Machine-learning estimates, not calculations

hexagonal MoC(10-10) grown on cubic Laves phase ScNi2(111)
functional: ML-r²SCAN+rVV10
work of separation: 4.68 J/m²

wurtz-stannite Cu2HgSiS4(010) grown on cubic CdSe(110)
functional: ML-r²SCAN+rVV10
work of separation: 0.51 J/m²

tetragonal Ba2TiSi2O8(100) grown on orthorhombic Ca3VN3(010)
functional: ML-r²SCAN+rVV10
work of separation: 1.27 J/m²

α-Ga(100) grown on trigonal CaMg2As2(10-11)
functional: ML-r²SCAN+rVV10
remark: this method failed a lab check: work of separation
work of separation: 0.84 J/m²

cubic TbHg(100) grown on tetragonal Hf5Te4(100)
functional: ML-r²SCAN+rVV10
work of separation: 1.7 J/m²

trigonal HfS2(0001) grown on cubic Rb2TeCl6(111)
functional: ML-r²SCAN+rVV10
work of separation: 0.23 J/m²

P63mc Ru7B3(10-10) on P63/mmc Co(10-10)
functional: ML-r²SCAN+rVV10
work of separation: 4.64 J/m²

hexagonal Mg(0001) grown on wurtz-stannite Cu2CdSiSe4(010)
functional: ML-r²SCAN+rVV10
remark: this method failed a lab check: work of separation
work of separation: 0.59 J/m²

hexagonal TaSi2(0001) grown on tetragonal Ba2ZnN2(101)
functional: ML-r²SCAN+rVV10
remark: this method failed a lab check: work of separation
work of separation: 1.15 J/m²

hexagonal CuScO2(11-20) grown on tetragonal Cu2CdSnS4(001)
functional: ML-r²SCAN+rVV10
work of separation: 0.77 J/m²

hexagonal NiSb(10-10) grown on cubic LiCl(100)
functional: ML-r²SCAN+rVV10
remark: this method failed a lab check: work of separation
work of separation: 0.23 J/m²

trigonal SrZn2P2(0001) grown on trigonal MgI2(0001)
functional: ML-r²SCAN+rVV10
work of separation: 0.32 J/m²

Fm-3m Rh2P(111) on Fm-3m Al(100)
functional: ML-r²SCAN+rVV10
work of separation: 3.11 J/m²

cubic Cu3Au(111) grown on α-W(110)
functional: ML-r²SCAN+rVV10
work of separation: 3.99 J/m²

rhombohedral KErTe2(0001) grown on rhombohedral RbHoS2(11-20)
functional: ML-r²SCAN+rVV10
work of separation: 0.36 J/m²

half-Heusler NdPdBi(100) grown on orthorhombic BeSiN2(010)
functional: ML-r²SCAN+rVV10
work of separation: 1.53 J/m²